Estimates for ideal, clean interfaces

crystal; method; W_sep [J/m2]
P-4m2 InGaSb2(100) [zincblende (110)] on P63/mmc LiO(10-12); estimated r2SCAN+rVV10; 0.99